{"compound": "Sc2MgZn16", "space_group": "R3m", "method": "ML-DFT (r2SCAN)", "ρλ along the most favorable axis [×10⁻¹⁶ Ω m²]": 18.5}
{"compound": "Os(0001)/NaCl(110) interface", "method": "ML-r2SCAN+rVV10", "remark": "this method failed a lab check", "Young–Dupré contact angle [deg]": 147}
{"compound": "GaSb3O4F10", "space_group": "R-3", "method": "ML-r2SCAN+rVV10", "estimated dE_g/d ln V [eV]": -1.30}
{"compound": "Cu3PO4", "space_group": "I-42m", "system": "(112) surface", "method": "ML-DFT (r2SCAN)", "average surface stress (f_xx + f_yy)/2 (positive in tension) [N/m]": 1.02}
{"compound": "La2ZrIr", "space_group": "F-43m", "method": "ML-DFT (r2SCAN)", "spin polarisation P(E_F) [%]": -1}
{"compound": "Ge24H22Cl2BeN6O2", "space_group": "P-1", "method": "ML-r2SCAN+rVV10", "average acoustic velocity [km/s]": 1.93}
{"compound": "Y2SnSbTe3", "space_group": "R3m", "method": "ML-DFT (r2SCAN)", "E_coh [eV per atom]": 4.06}
{"compound": "YRbTeS", "space_group": "P-6m2", "method": "ML-r2SCAN+rVV10 shifted to the HSE06 gap", "direct-transition absorption onset at α = 1 × 10⁴ cm⁻¹ [eV]": 2.92}